# Values estimated by a neural network for known or invented materials (not simulated directly)

gallium platinum oxide (Ga2PtO5) [Cmcm] by ML-DFT (r2SCAN) => effective mass of the hole polaron 4 m_0